Surrogate-model predictions

{"compound": "3C-SiC", "system": "S at a Si site beside B at a C site", "method": "ML-HSE06", "binding energy (attraction positive) for B_C(-1) + S_Si(+2) → B_C–S_Si(+1) [eV]": 2.22}
{"compound": "h-BN", "space_group": "P63/mmc", "system": "Re on the B sublattice adjacent to the Mn-on-B substitution", "method": "surrogate HSE06", "binding energy for Mn_B(-1) + Re_B(-1) → Mn_B–Re_B(-2) [eV]": 0.85}
{"compound": "wurtzite GaN", "system": "Cl on N's site next to In on Ga's site", "method": "ML-HSE06", "binding energy of the +2 complex [eV]": -0.05}
{"compound": "polar orthorhombic HfO2", "space_group": "Pca21", "system": "Be_Hf-P_O complex", "method": "ML-HSE06", "complex binding energy with E_F at the host's own trapped hole's level [eV]": 3.02}
{"compound": "CaF2", "space_group": "Fm-3m", "system": "Nb_Ca-F_i complex", "method": "surrogate HSE06", "binding energy (positive if they attract) (Fermi level at the conduction band's bottom) [eV]": -0.32}
{"compound": "Si (elemental silicon)", "system": "complex formed by an interstitial vanadium atom and substitutional palladium", "method": "surrogate HSE06", "binding energy E_b (neutral pair from neutral constituents, energy released on pairing) [eV]": 1.6}
{"compound": "zinc-blende InP", "system": "As at a site normally held by In directly beside Nb on the In sublattice", "method": "estimated HSE06", "binding energy of the neutral pair [eV]": 0.32}
{"compound": "zinc-blende SiGe", "system": "P_Si-Co_i complex, an ordered alloy", "method": "surrogate HSE06", "charge-neutral pair binding energy [eV]": 0.31}
{"compound": "zinc-blende GaSb", "system": "Ta atom occupying a Ga site paired with a V_Ga vacancy", "method": "ML-estimated HSE06", "binding energy (Fermi level at the valence band's top) [eV]": 0.26}
{"compound": "diamond-cubic Ge", "space_group": "Fd-3m", "system": "C substituting for Ge next to a Na atom at an interstitial site", "method": "ML-predicted HSE06", "binding energy (positive if they attract) (C_Ge(0) + Na_i(+1) → C_Ge–Na_i(+1)) [eV]": -0.13}
{"compound": "MgO", "space_group": "Fm-3m", "system": "Li_Mg-Cr_i pair", "method": "ML-predicted HSE06", "binding energy at E_F = the conduction band's bottom [eV]": 0.35}
{"compound": "alpha-quartz SiO2", "space_group": "P3221", "system": "nearest-neighbor pair of a vacancy on the Si site and Zn at a Si site", "method": "ML-HSE06", "binding energy (Fermi level at mid-gap) [eV]": 1.55}